Predictions of a model fitted to DFT for known or invented materials.

When a film of Sr (111) on LiF (110) is calculated with ML-r²SCAN+rVV10 (remark: this method failed a lab check), the work of separation is 0.4 J/m².